Machine-learned estimates follow: all values approximate what the named method would give, and none is a calculation or measurement. Some random noise has been added.

What does surrogate DFT-HSE06 give for the pair stabilization energy (energy saved by combining two neutral defects into a neutral complex) of a defect pair in monolayer WSe2 with one F atom adsorbed on the sheet next to the Mo_W substitutional defect? 1.3 eV.
System: Si on Sb's site next to interstitial Cl in zinc-blende GaSb (F-43m); functional: surrogate DFT-HSE06; pairing energy (> 0 is attractive) for neutral pair from neutral constituents: 0.8 eV.
The entry for a Br_O-C_O pair in alpha-quartz SiO₂ records the surrogate DFT-HSE06 E_bind (neutral pair from neutral constituents, energy released on pairing) as 4.04 eV.
If surrogate DFT-HSE06 is used for O-site Br neighboring an O-site vacancy in HfSiO4 (I4_1/amd), the resulting association energy for neutral pair from neutral constituents (isolated defects minus complex) is 1.52 eV.
We report the surrogate DFT-HSE06 defect-pair binding energy for monolayer MoSe2 with the Cu_Mo substitutional defect sitting right next to a single Sn atom replacing Mo (remark: all defects neutral) as 0.8 eV.
According to surrogate DFT-HSE06, the complex binding energy (neutral defects, > 0 is attractive) for the complex formed by vanadium in an interstitial position and Ta in an interstitial position in 2H-tungsten disulfide (P6₃/mmc) equals 1.09 eV.
